Learned estimates of DFT results for materials that may not exist (not calculations):

With ML-r2SCAN+rVV10 with HSE06 band edges, we obtain for the cubic RuAl(110)/hexagonal K3Sb(10-11) interface (remark: this method failed a lab check) an electron barrier height of -0.17 eV.

Calculations on the hexagonal Ta2AlC(0001)/trigonal GeO2(10-11) interface with ML-r2SCAN+rVV10 with HSE06 band edges (remark: this method failed a lab check) yield an electron barrier height of 0.21 eV.

Calculations on silicon scandium aluminum oxynitride glass (Sc/(Si+Sc+Al) = 0.27, Al/(Si+Sc+Al) = 0.09, N/(N+O) = 0.21) with ML-HSE06 hybrid DFT (remark: a learned potential made the glass) yield a predicted energy gap including band tails of 4.49 eV.

Calculations on amorphous Hf51Y29Ti20 oxide with ML-r2SCAN+rVV10 (remark: a learned potential made the glass) yield an elastic modulus of 134 GPa.

With ML-HSE06 hybrid DFT, we obtain for ThCa2Ge8O20 (No. 1) a predicted Eg of 5.09 eV.

With ML-r2SCAN meta-GGA, we obtain for BiSc6Te3S2 (No. 12) a plasma energy of 2.55 eV.

With ML-r2SCAN+U, we obtain for Si8Mo12N22O33 (No. 167) a formation energy from the elements of -1.54 eV/atom.

Calculations on In0.6875Al0.3125As0.5625Sb0.4375/InP (substrate: Al0.4375Ga0.5625Sb(001)) with ML-HSE06 + SOC (remark: this method failed a lab check) yield a ΔEc (second layer relative to the first layer) of -0.15 eV.

With ML-r2SCAN+rVV10, we obtain for a (310) slab of Ti4CaBa3O12 (No. 5) a VBM depth below vacuum of 5.88 eV.

Calculations on Sr3Hf on amorphous Al2O3 with 2 O/nm² between them with ML-r2SCAN meta-GGA (remark: a learned potential made the glass; this method failed a lab check) yield an eWF of 3.20 eV.

With ML-r2SCAN+rVV10, we obtain for a (112) slab of Sr2SiSe4 (No. 62) (from the bulk band edges) a VBM depth below vacuum of 5.81 eV.

Calculations on AuAlScHf (No. 12) with ML-r2SCAN meta-GGA yield a bulk modulus B0 of 113 GPa.

With ML-r2SCAN+rVV10, we obtain for Ge0.36Si0.21Te0.07Se0.36 glass (remark: a learned potential made the glass) an elastic modulus of 36.7 GPa.

Calculations on the cubic RuAl(100)/trigonal CaI2(0001) interface, lattice match 2 with ML-r2SCAN+rVV10 (remark: this method failed a lab check) yield a work of separation (WoS) of 0.74 J m-2.

With ML-r2SCAN+U, we obtain for the (100) surface of FeZrNbO6 (P42nm) (from the bulk band edges) a VBM depth below vacuum of 7.97 eV.

With ML-r2SCAN+rVV10 with HSE06 band edges, we obtain for a nitrogen-on-phosphorus substitution (NP) in In2AgPSe2 (No. 119) (remark: further charges may be stable) an acceptor ionization energy (-1/0) of 0.91 eV.

With ML-r2SCAN meta-GGA, we obtain for the (100) surface of NiGaBiO4 (P4122) a surface energy γ of 0.85 J m-2.

Calculations on Sc2Te3 (No. 166) with ML-r2SCAN+rVV10 yield a modulus of elasticity in shear of 18.7 GPa.

Calculations on the tetragonal Sn(101)/rhombohedral B6P(01-12) interface with ML-r2SCAN+rVV10 (remark: this method failed a lab check) yield a work of separation (WoS) of 2.08 J m-2.

Calculations on a (101) slab of L10 CdPd with ML-r2SCAN meta-GGA yield a work function Φ of 4.53 eV.

Calculations on Lu2S3 (No. 167) (at T = 300 K) with ML-r2SCAN meta-GGA yield a kL (no isotope scattering) of 6.7 W m-1 K-1.

With ML-r2SCAN meta-GGA, we obtain for a (001) slab of Mn13Ge2Cl24 (No. 2) a r²SCAN ΔE_ads(N) of 1.64 eV.

With ML-r2SCAN meta-GGA, we obtain for a (210) slab of Sr3NF3 (No. 221) (from the bulk band edges) a VBM depth below vacuum of 2.43 eV.

With ML-r2SCAN+rVV10, we obtain for Al4InSb5 (No. 146) (temperature: 300) an isotopically pure average lattice thermal conductivity at 300 K (r2SCAN, BTE) of 18.2 W m-1 K-1.

Calculations on Ge0.34Si0.17As0.49 glass with an ML model of a learned potential yield a mass density ρm of 4.48 g/cm3.

With ML-r2SCAN meta-GGA, we obtain for Si0.45Mg0.45Ta0.1O1.6 glass (remark: a learned potential made the glass) a ΔE_form of -2.93 eV/atom.

With an ML model of a dielectric-dependent hybrid + SOC, we obtain for β-(Al0.375Ga0.625)2O3/β-AlGaO3 (substrate: β-Al0.25In0.25Ga1.5O3(−201)) (remark: this method failed a lab check) a ΔEv (first layer relative to the second layer) of 0.07 eV.

Calculations on HgHfCl6 (R-3) with ML-r2SCAN+rVV10 yield an electron effective mass of 0.86 m_0.

With ML-r2SCAN with hybrid band edges, we obtain for Ge covered by a-HfO1.71N0.19 (remark: a learned potential made the glass; this method failed a lab check) a conduction-band offset ΔEc (insulator relative to the semiconductor) of 2.39 eV.

Calculations on Mn2CoBiO6 (No. 20) with ML-r2SCAN+U yield an effective mass of holes of 2.24 m_0.

With ML-r2SCAN meta-GGA, we obtain for Bi15Mg20Rb3Cs2 (No. 1) (remark: without LO-TO splitting) a highest optical phonon frequency at Γ of 290 cm-1.

Calculations on a (11-20) slab of TlSbF6 (No. 148) with ML-r2SCAN+rVV10 yield a VBM depth below vacuum of 8.96 eV.